Predictions of a model fitted to DFT for known or invented materials

At the ML-r²SCAN+rVV10 and r²SCAN level, Ba2S3 (space group I41md) shows a maximum e33 over all directions of 0.69 C/m2.